crystal, theory, remark, result
"amorphous Si–Ta–O (29.5 at.% Si, 3.3 at.% Ta and 67.2 at.% O)", ML-HSE06, a learned potential made the glass, predicted band gap (tail states included) 5.88 eV
glassy GaSbSeS (atomic ratio Ga:Sb:Se:S = 12:4:32:52), ML-HSE06, a learned potential made the glass, predicted band gap E_g excluding band-tail states 1.94 eV
glassy GeTeSe (atomic ratio Ge:Te:Se = 16:9:75), ML-HSE06, a learned potential made the glass, predicted band gap E_g excluding band-tail states 2.13 eV
amorphous As15Te64Se21, ML-HSE06, a learned potential made the glass, predicted band gap E_g excluding band-tail states 1.32 eV
glassy Ti28.4Mg3.9Y2.8O64.9, ML-HSE06, a learned potential made the glass, predicted band gap (tail states included) 3.90 eV
glassy GaSeS (atomic ratio Ga:Se:S = 4:12:84), ML-r2SCAN+D3, a learned potential made the glass, predicted band gap E_g excluding band-tail states 2.13 eV
amorphous Si60La27Y13 oxide, ML-HSE06, a learned potential made the glass, predicted band gap (tail states included) 5.81 eV
"S-As-Ga glass (35 at.% As and 6 at.% Ga, balance S)", ML-HSE06, a learned potential made the glass, predicted band gap E_g excluding band-tail states 2.49 eV
amorphous As79Ti21 oxide, ML-r2SCAN, a learned potential made the glass, predicted band gap (tail states included) 3.10 eV
amorphous Se89Sr11 oxynitride with 15% N, ML-HSE06, a learned potential made the glass, predicted band gap (tail states included) 3.66 eV
glassy La25.2Sc7.8Si5.8O61.2, ML-r2SCAN, a learned potential made the glass, predicted band gap (tail states included) 4.07 eV
glassy La19.9Si15.8Y1.9O58.7N3.7, ML-HSE06, a learned potential made the glass, predicted band gap (tail states included) 4.99 eV
amorphous Sb81Sr19 oxynitride with 27% N, ML-HSE06, a learned potential made the glass, predicted band gap (tail states included) 2.81 eV
amorphous As60La35Sc5 oxide, ML-HSE06, a learned potential made the glass, predicted band gap (tail states included) 4.91 eV
glassy Ge19.5Y11.2Mg6.7O62.5, ML-HSE06, a learned potential made the glass, predicted band gap (tail states included) 4.82 eV
glassy GeTe (atomic ratio Ge:Te = 34:66), ML-HSE06, a learned potential made the glass, predicted band gap E_g excluding band-tail states 1.19 eV